# Properties predicted by machine learning for real and hypothetical materials (not simulated directly)

When Hf9W4Zn [I4mm] is calculated with ML-r²SCAN, the shear-wave speed cs is 2.01 km/s.

We ran ML-r²SCAN on SrSn(AsO₄)₂ [C2/m] and found that its shear-wave speed cs is 2.93 km/s.

When HfSn₃ [Pm3̄m] is calculated with ML-r²SCAN, the shear-wave speed cs is 1.24 km/s.

When MgIn₅Ru [P4/mmm] is calculated with ML-r²SCAN, the shear-wave speed cs is 1.61 km/s.

We ran ML-r²SCAN on Nb₆CrSn [I4/mmm] and found that its shear-wave speed cs is 2.57 km/s.

When Ba2PrInTe5 [C2/m] is calculated with ML-r2SCAN+rVV10, the shear-wave speed cs is 1.70 km/s.

When Y2Pd3ZnSi4 [P-4m2] is calculated with ML-r²SCAN, the shear-wave speed cs is 2.73 km/s.

When Ca₃La₃Mg₈Zn₄N₄ [Immm] is calculated with ML-r²SCAN, the shear-wave speed cs is 3.07 km/s.

We ran ML-r2SCAN+rVV10 on Pt3CTe [P21/c] and found that its shear-wave speed cs is 1.65 km/s.

We ran ML-r²SCAN on Ca₂Au₃Rh [Pmm2] and found that its shear-wave speed cs is 1.44 km/s.

When AgMnFeTe₃ [P2₁/m] is calculated with ML-r2SCAN+rVV10, the shear-wave speed cs is 1.37 km/s.

When Ta₆WSn [Pm3̄] is calculated with ML-r²SCAN, the shear-wave speed cs is 2.39 km/s.

We ran ML-r²SCAN on AcOBr [P4/nmm] and found that its shear-wave speed cs is 2.00 km/s.

When V₃CrPd₁₂ [P4/mmm] is calculated with ML-r²SCAN, the shear-wave speed cs is 2.66 km/s.

We ran ML-r²SCAN on Sc3RhPt2AlSn2 [Amm2] and found that its shear-wave speed cs is 2.47 km/s.

We ran ML-r²SCAN on Zr3P [I-4] and found that its shear-wave speed cs is 3.24 km/s.